Read every value below as a machine-learned estimate of what the stated method would give, not as a calculation or measurement. Some random noise has been added.

Method: estimated r²SCAN; property: segregation energy (best interface site versus semiconductor bulk, negative values favour pile-up); structure: an interstitial sulfur atom at the Si(100) face beneath a layer of Sc0.6La0.4O1.5 (remark: an idealized interface; a learned potential made the glass); value: -1.33 eV.
Property: binding energy for neutral pair from neutral constituents (positive = bound); system: a silicon substitutional on phosphorus complexed with a copper substitutional on gallium (SiP–CuGa) in GaP; estimated HSE value: about 0.18 eV.
Estimated r²SCAN dopant segregation energy (positive if the dopant prefers the semiconductor interior to every interface site) for the Nb_i defect at the Rh (fcc)/Si(111) interface (remark: an idealized interface): -2.67 eV.
This section concerns the Sc_Si–Y_Si pair in zinc-blende Si₀.₅Ge₀.₅ (an ordered alloy), whose E_b (neutral pair from neutral constituents, positive = bound) in estimated HSE is 1.49 eV.
In the case of Cuᵢ-Hfᵢ in hexagonal La₂O₃ (No. 164), the binding energy of the complex (neutral pair from neutral constituents, > 0 is attractive) from estimated HSE is 0.6 eV.
The predicted interface segregation energy (lowest-energy interface site minus semiconductor bulk site) for an interstitial nickel atom at the Ba0.8La0.2O1.1/Si(100) interface (remark: an idealized interface; a learned potential made the glass), using estimated r²SCAN, is -0.92 eV.
For the E<sub>b</sub> (neutral pair from neutral constituents, energy cost of separating the pair) of the Mg<sub>Si</sub>-Pd<sub>i</sub> complex in diamond cubic Si, estimated HSE yields 2.1 eV.
Within the estimated HSE approximation, the Eb (neutral defects, positive if bound) for a complex of fluorine at an interstitial site and hafnium at an interstitial site in monoclinic ZrO2 takes the value 4.83 eV.
In estimated r²SCAN, the interface segregation energy associated with a single fluorine interstitial where Al meets Si(110) (remark: an idealized interface) is -1.9 eV.
Modelling the Hf$_{Ge}$-Ag$_{i}$ complex in α-Ge with estimated HSE, one finds that the E$_{bind}$ (energy released on pairing) for neutral defects is 2.00 eV.
